Learned estimates of DFT results for possibly hypothetical materials (not simulated directly)

Sr$_2$SnGeO$_6$ [I4/m]
functional: ML-DD-r2SCANH with spin-orbit coupling
E$_g$^dir − E$_g$ (DD-r2SCANH): 0.038 eV

Ca6Zr3V2O16 [R3m]
functional: ML-DD-r2SCANH with spin-orbit coupling
E$_g$^dir − E$_g$ (DD-r2SCANH): 0.028 eV

ZnInPS [R3m]
functional: ML-DD-r2SCANH with spin-orbit coupling
E$_g$^dir − E$_g$ (DD-r2SCANH): 0.003 eV

AlSF [P-6m2]
functional: ML-DD-r2SCANH
E$_g$^dir − E$_g$ (DD-r2SCANH): 0.108 eV

Ra$_4$H$_8$SO$_3$ [Pm]
functional: ML-DD-r2SCANH with spin-orbit coupling
E$_g$^dir − E$_g$ (DD-r2SCANH): 0.045 eV

CdGa$_2$GeN$_4$ [Pc]
functional: ML-DD-r2SCANH with spin-orbit coupling
E$_g$^dir − E$_g$ (DD-r2SCANH): 0.002 eV

Sr$_4$N$_2$S [Pnma]
functional: ML-DD-r2SCANH with spin-orbit coupling
E$_g$^dir − E$_g$ (DD-r2SCANH): 0.018 eV

BaY$_4$Si$_3$O$_{13}$ [P2$_1$/m]
functional: ML-DD-r2SCANH with spin-orbit coupling
E$_g$^dir − E$_g$ (DD-r2SCANH): 0.024 eV

Be$_5$GeHS$_5$O$_2$ [Cmmm]
functional: ML-DD-r2SCANH
E$_g$^dir − E$_g$ (DD-r2SCANH): 0.103 eV

BSb [F-43m]
functional: ML-DD-r2SCANH with spin-orbit coupling
E$_g$^dir − E$_g$ (DD-r2SCANH): 1.251 eV

Ac$_2$TiS$_5$ [Cmcm]
functional: ML-DD-r2SCANH with spin-orbit coupling
E$_g$^dir − E$_g$ (DD-r2SCANH): 0.044 eV

NaAs(BO$_3$)$_2$ [R$\bar{3}$]
functional: ML-DD-r2SCANH with spin-orbit coupling
E$_g$^dir − E$_g$ (DD-r2SCANH): 0.290 eV

Ca2NbN3 [R3c]
functional: ML-DD-r2SCANH with spin-orbit coupling
E$_g$^dir − E$_g$ (DD-r2SCANH): 0.045 eV

AlVO$_4$ [Pnna]
functional: ML-DD-r2SCANH with spin-orbit coupling
E$_g$^dir − E$_g$ (DD-r2SCANH): 0.026 eV

BNbO$_4$ [Cmc2$_1$]
functional: ML-DD-r2SCANH with spin-orbit coupling
E$_g$^dir − E$_g$ (DD-r2SCANH): 0.170 eV

BaCa$_2$SnS$_4$ [P3$_1$]
functional: ML-DD-r2SCANH with spin-orbit coupling
E$_g$^dir − E$_g$ (DD-r2SCANH): 0.016 eV